Estimates from a network trained on simulations for known or invented materials

ML-r2SCAN shifted to the HSE06 gap predicts that orthorhombic Zn3As2O6 (Pbam) has an ideal PCE at 0.5 μm absorber thickness (direct transitions only) of 0 %.

ML-r2SCAN+rVV10 shifted to the HSE06 gap gives orthorhombic MgSr2Sb2 (Cmc21) an ideal PCE at 0.5 μm absorber thickness (direct transitions only) of 20 %.

ML-r2SCAN+rVV10 shifted to the HSE06 gap predicts that triclinic C22H28I6O2Ru2 (P-1) has an ideal PCE at 0.5 μm absorber thickness (direct transitions only) of 6 %.

ML-r2SCAN+U shifted to the HSE06 gap predicts that triclinic Pb2Ag3Cu4Mn6Li9I36 (P-1) has an ideal PCE at 0.5 μm absorber thickness (direct transitions only) of 22 %.

ML-r2SCAN shifted to the HSE06 gap gives tetragonal CaLiAs (P4/nmm) an ideal PCE at 0.5 μm absorber thickness (direct transitions only) of 17 %.

ML-r2SCAN shifted to the HSE06 gap + spin-orbit coupling predicts that Bi3PS6 (Cmc21) has an ideal PCE at 0.5 μm absorber thickness (direct transitions only) of 26 %.

ML-r2SCAN shifted to the HSE06 gap gives monoclinic YNaP2O7 (P21/c) an ideal PCE at 0.5 μm absorber thickness (direct transitions only) of 0 %.

ML-r2SCAN+U shifted to the HSE06 gap gives monoclinic CrNaI2O7 (C2) an ideal PCE at 0.5 μm absorber thickness (direct transitions only) of 0 %.

ML-r2SCAN shifted to the HSE06 gap predicts that Mg3SrO4 (Pm-3m) has an ideal PCE at 0.5 μm absorber thickness (direct transitions only) of 0 %.

ML-r2SCAN shifted to the HSE06 gap gives orthorhombic CaPO2I (Cmcm) an ideal PCE at 0.5 μm absorber thickness (direct transitions only) of 0 %.

ML-r2SCAN shifted to the HSE06 gap gives monoclinic ZrGe2O6 (Cm) an ideal PCE at 0.5 μm absorber thickness (direct transitions only) of 0 %.

ML-r2SCAN+U+rVV10 shifted to the HSE06 gap predicts that trigonal NiCeBr6 (P-31m) has an ideal PCE at 0.5 μm absorber thickness (direct transitions only) of 15 %.

ML-r2SCAN+rVV10 shifted to the HSE06 gap predicts that tetragonal SnZn2P2Te (I-4m2) has an ideal PCE at 0.5 μm absorber thickness (direct transitions only) of 30 %.

ML-r2SCAN shifted to the HSE06 gap gives triclinic ZnAgCa2F8 (P-1) an ideal PCE at 0.5 μm absorber thickness (direct transitions only) of 1 %.

ML-r2SCAN shifted to the HSE06 gap gives orthorhombic ordered K0.5Li0.5YO2 (Cmcm) an ideal PCE at 0.5 μm absorber thickness (direct transitions only) of 0 %.

ML-r2SCAN shifted to the HSE06 gap gives orthorhombic Ta3RbO8 (Ibam) an ideal PCE at 0.5 μm absorber thickness (direct transitions only) of 0 %.